# Neural-network predictions (not simulated directly)

[an ML model of a dielectric-dependent hybrid + spin-orbit coupling] Ba0.5Sr0.5HfO3–KTaO3 heterointerface on a (001) SrZr0.75Hf0.25O3 substrate (remark: this method failed a lab check): valence band lineup (Ba0.5Sr0.5HfO3 measured from KTaO3) = -0.48 eV
[an ML model of a dielectric-dependent hybrid + spin-orbit coupling] β-(Al0.375Ga0.625)2O3–β-(Al0.75Ga0.25)2O3 heterointerface on a (−201) β-Ga2O3 substrate (remark: this method failed a lab check): valence band lineup (β-Al0.75Ga1.25O3 measured from β-Al1.5Ga0.5O3) = 0.25 eV
[an ML model of a dielectric-dependent hybrid + spin-orbit coupling] K0.5Ag0.5TaO3–CaZrO3 heterointerface on a (001) SrHf0.5Ge0.5O3 substrate (remark: this method failed a lab check): valence band lineup (K0.5Ag0.5TaO3 measured from CaZrO3) = 0.60 eV
[an ML model of a dielectric-dependent hybrid + spin-orbit coupling] Ba0.5Pb0.5SnO3–NaTaO3 heterointerface on a (001) SrHf0.75Ti0.25O3 substrate (remark: this method failed a lab check): valence band lineup (Ba0.5Pb0.5SnO3 measured from NaTaO3) = 0.12 eV
[an ML model of a dielectric-dependent hybrid + spin-orbit coupling] PbTiO3/La0.5Bi0.5InO3 on PrScO3(001) (remark: this method failed a lab check): valence band lineup (PbTiO3 measured from La0.5Bi0.5InO3) = 0.37 eV
[an ML model of a dielectric-dependent hybrid + spin-orbit coupling] Na0.5Ag0.5NbO3–NaTa0.5Sb0.5O3 heterointerface on a (001) CaZr0.5Ge0.5O3 substrate (remark: this method failed a lab check): valence band lineup (Na0.5Ag0.5NbO3 measured from NaTa0.5Sb0.5O3) = 1.52 eV
[an ML model of a dielectric-dependent hybrid + spin-orbit coupling] KSbO3–BaTiO3 heterointerface on a (001) SrTiO3 substrate (remark: this method failed a lab check): valence band lineup (KSbO3 measured from BaTiO3) = -0.80 eV
[an ML model of a dielectric-dependent hybrid + spin-orbit coupling] PbGeO3–AgTaO3 heterointerface on a (001) CaTiO3 substrate (remark: this method failed a lab check): valence band lineup (PbGeO3 measured from AgTaO3) = 0.05 eV
[an ML model of a dielectric-dependent hybrid + spin-orbit coupling] Ca0.5Pb0.5ZrO3–Sr0.5Pb0.5SnO3 heterointerface on a (001) PbSnO3 substrate (remark: this method failed a lab check): valence band lineup (Ca0.5Pb0.5ZrO3 measured from Sr0.5Pb0.5SnO3) = 0.55 eV
[an ML model of a dielectric-dependent hybrid + spin-orbit coupling] Ba0.5Sr0.5HfO3–YLuO3 heterointerface on a (001) LaInO3 substrate (remark: this method failed a lab check): valence band lineup (Ba0.5Sr0.5HfO3 measured from YLuO3) = -0.85 eV
[an ML model of a dielectric-dependent hybrid + spin-orbit coupling] K0.5Ag0.5NbO3–PbTiO3 heterointerface on a (001) SrTiO3 substrate (remark: this method failed a lab check): valence band lineup (K0.5Ag0.5NbO3 measured from PbTiO3) = -0.63 eV
[an ML model of a dielectric-dependent hybrid + spin-orbit coupling] PbTiO3/K0.5Na0.5NbO3 on PbSnO3(001) (remark: this method failed a lab check): valence band lineup (PbTiO3 measured from K0.5Na0.5NbO3) = 0.81 eV